{"compound": "amorphous Ga74Mg26 oxide", "method": "ML-r2SCAN+rVV10", "remark": "a learned potential made the glass", "Young's modulus [GPa]": 115}
{"compound": "ordered Ge₀.₁₂₅Sn₀.₈₇₅O₂", "space_group": "P3₁21", "method": "ML-DFT-r2SCAN", "static permittivity": 8.5}
{"compound": "BaZnGa", "space_group": "C2/m", "system": "(001) slab", "method": "ML-DFT-r2SCAN", "surface energy [J/m²]": 0.38}
{"compound": "I4/mcm Co2B(110) on Im-3m W(110)", "method": "ML-r2SCAN+rVV10", "remark": "this method failed a lab check", "work of separation [J/m²]": 5.60}
{"compound": "Mg₂Pd₅Cu", "space_group": "P4/mmm", "method": "ML-DFT-r2SCAN", "estimated band gap [eV]": 0.00}
{"compound": "SrCa₂AlInO₆", "space_group": "Pnma", "system": "neutral In vacancy, indium chemical potential at its upper limit", "method": "ML-DFT-r2SCAN", "defect formation energy [eV]": 7.52}
{"compound": "Cs4BeCdSiTe6", "space_group": "R-3m", "method": "ML-DFT-HSE06", "estimated band gap [eV]": 1.62}
{"compound": "Pm-3m LaSn3(111) on R-3m B(10-11)", "method": "ML-r2SCAN+rVV10", "remark": "this method failed a lab check", "work of separation [J/m²]": 2.34}
{"compound": "film of tetragonal BaTe₃(100) on tetragonal SrWO₄(101)", "method": "ML-r2SCAN+rVV10", "remark": "this method failed a lab check", "work of separation [J/m²]": 0.32}
{"compound": "film of cubic Au(110) on cubic Au(111)", "method": "ML-r2SCAN+rVV10", "remark": "this method failed a lab check", "work of separation [J/m²]": 2.34}
{"compound": "film of monoclinic La₂Si₂O₇(011) on tetragonal Gd₂BiO₂(101)", "method": "ML-r2SCAN+rVV10", "remark": "this method failed a lab check", "work of separation [J/m²]": 1.32}
{"compound": "BaCdSiO₄", "space_group": "P6₃", "system": "interchange of one Si atom and one Cd atom, charge: 0", "method": "ML-DFT-r2SCAN", "energy to exchange two nearby atoms [eV]": 2.97}
{"compound": "Li₄Y₃ScS₈", "space_group": "R-3m", "method": "ML-r2SCANh", "energy of formation [eV per atom]": -2.12}
{"compound": "amorphous Cr43Hf32Si25 oxide", "method": "ML-r2SCAN with HSE06's shift", "remark": "a learned potential made the glass; this method failed a lab check", "estimated Tauc gap [eV]": 4.00}
{"compound": "NaMg4As3", "space_group": "P4/mmm", "system": "at 300 K", "method": "ML-DFT-r2SCAN", "isotopically pure lattice thermal conductivity [W/(m K)]": 1.93}
{"compound": "La2Si2O7", "space_group": "P3121", "method": "ML-HSE06 with spin-orbit coupling where it matters, averaged at 300 K", "mean hole mass in HSE06 [mₑ]": 4.1}
{"compound": "Li(110) coating on TiO₂(110) (rutile type)", "method": "ML-r2SCAN+rVV10", "remark": "this method failed a lab check", "work of separation [J/m²]": 2.53}
{"compound": "Rb₃Se₂S", "space_group": "P-62m", "method": "ML-DFT-r2SCAN", "bulk modulus [GPa]": 16.2}
{"compound": "Na₂Mn₃CrCd₁₅AgBr₄₂", "space_group": "P1", "method": "ML-DFT-HSE06", "estimated band gap [eV]": 2.08}
{"compound": "interface of In₀.₅Ga₀.₅P with In₀.₀₆₂₅Al₀.₁₈₇₅Ga₀.₇₅As₀.₇₅Sb₀.₂₅, pseudomorphic on ZnTe(001)", "method": "ML-HSE06 with spin–orbit coupling", "remark": "this method failed a lab check", "hole barrier from the first layer into the second [eV]": -0.40}
{"compound": "Cr", "space_group": "Im-3m", "system": "dilute V solute", "method": "ML-DFT-r2SCAN", "heat of solution from its element [eV]": 0.17}
{"compound": "tetragonal MgF₂(110)/orthorhombic SrIn₂O₄(100) heterostructure", "method": "ML-r2SCAN+rVV10 with HSE06 band edges", "valence offset (film less substrate) [eV]": -3.36}
{"compound": "Sc2TiAl", "space_group": "P4/mmm", "method": "ML-DFT-r2SCAN", "plasma frequency [eV]": 2.40}
{"compound": "In7SiIrO8", "space_group": "P1", "system": "F on O's site", "method": "ML-r2SCAN with HSE06 band edges", "remark": "further charges may be stable", "transition level above valence band (+1/0) [eV]": 1.55}
{"compound": "Bi2O3", "space_group": "P-421c", "system": "Cl on O's site", "method": "ML-DFT-HSE06", "remark": "further charges may be stable", "transition level above valence band (+1/0) [eV]": 2.62}
{"compound": "non-crystalline (La₂O₃)₀.₂₅₈(ZrO₂)₀.₄₂₈(TiO₂)₀.₃₁₄", "method": "ML-r2SCAN+rVV10", "remark": "a learned potential made the glass", "formation energy [eV/atom]": -3.66}
{"compound": "Sr₄CoHfO₈", "space_group": "Cmmm", "method": "ML-r2SCAN+U+rVV10", "shear modulus [GPa]": 73}
{"compound": "TlSb₅O₈", "space_group": "Cmcm", "method": "ML-r2SCAN+U", "shear modulus [GPa]": 14.2}
{"compound": "Pt₂IrTe₆", "space_group": "P-31m", "method": "ML-r2SCAN+rVV10", "energy of formation [eV per atom]": -0.38}
{"compound": "Na₃FeTe₂O₉", "space_group": "C2/m", "method": "ML-r2SCAN+U", "estimated band gap [eV]": 1.56}
{"compound": "Hf₂Cu/diamond(111)", "method": "ML-r2SCAN with HSE06 band edges", "remark": "this method failed a lab check", "electron barrier [eV]": 4.13}
{"compound": "BaMg₂MnTe₄", "space_group": "Cmcm", "method": "ML-DFT-HSE06", "estimated band gap [eV]": 1.93}